These calculated values have been blurred a little, so none is exact

approximate r2SCAN predicts that vacancy-assisted N on O sites (with V_O), q = -1 in polar orthorhombic HfO2 (remark: The program warned of excitonic_instability at the lowest form or on the highest hop, so an electronic state may not be the lowest; At the highest saddle the closed shell isn't the lowest electronic state; If the spin changes on the way, to 2 unpaired electrons, the barrier in HSE06 could be as low as 3.03 eV) has a migration barrier (along [0 0 1]) of 2.43 eV. approximate HSE06 gives F in place of one O atom next to a vacancy on the O site in corundum (Al2O3) a transition level above valence band (+3/+2) of 3.05 eV.